Approximate values from a learned model for possibly hypothetical materials

With ML-r2SCAN+rVV10, we obtain for P4/nmm LiOH(001) on Pm-3m LaZn(100) (remark: this method failed a lab check) a W_sep of 0.75 J m⁻². With ML-r2SCAN+U and HSE06, we obtain for triclinic Mg2SiGePbO7 (#2) an ion-clamped dielectric constant of 3.24. Calculations on monoclinic LiScP2O7 (lithium scandium pyrophosphate) (#4) (evaluated at temperature T = 300 K) with ML-r2SCAN meta-GGA yield an isotopically pure lattice thermal conductivity of 3.3 W m⁻¹ K⁻¹. With ML-r2SCAN+rVV10, we obtain for a film of fluorite-type PrH2(111) on fluorite CaF2(110) (remark: this method failed a lab check) a W_sep of 0.68 J m⁻². With ML-r2SCAN+rVV10, we obtain for tetragonal Cs4InCl5 (#79) a conduction-band effective mass of 0.92 mₑ. Calculations on CdS(0001) contacted by V2Ga5 with ML-r2SCAN meta-GGA yield a specific interfacial energy of 0.74 J m⁻². With ML-r2SCAN meta-GGA, we obtain for tetragonal Mg2PdGa8 (#123) a bulk modulus B0 of 68 GPa. With ML-r2SCAN meta-GGA, we obtain for the (112) surface of LiIr3Zr4 (Pmmm) a surface formation energy of 1.64 J m⁻². Calculations on BaSrLa4Be2O10 (P21) with ML-r2SCAN, quasi-harmonic to first order yield an αV/3 at 300 K (r2SCAN) of 11.8 ppm/K. With ML-r2SCAN meta-GGA, we obtain for a-HfSiO4 covered by Pd3Sn (remark: a learned potential made the glass) an unrelaxed W_sep of 0.45 J m⁻². With ML-r2SCAN+rVV10 with HSE06 band edges, we obtain for the cubic SiC2N4(110)/MoN2(0001) [P63/mmc] heterojunction a barrier height for holes going from SiC2N4 to MoN2 of -1.32 eV. Calculations on the (110) surface of Ca6Ag2In (Immm) with ML-r2SCAN meta-GGA yield an E_vac − EF of 2.95 eV. With ML-r2SCAN meta-GGA, we obtain for monoclinic Y3AuSn3 (#12) a free-carrier plasma frequency of 2.23 eV. Calculations on amorphous Fe76Zn24 oxide with ML-r2SCAN+rVV10 (remark: a learned potential made the glass) yield a mass density (ρ) of 5.28 g/cm³. Calculations on orthorhombic Rh2CdSb(110) (#57) with ML-r2SCAN+rVV10 yield a surface formation energy of 1.34 J m⁻². With ML-HSE06 hybrid DFT, we obtain for monoclinic SrZrGe2O7(110) (#5) (from the bulk band edges) an IP of 8.53 eV.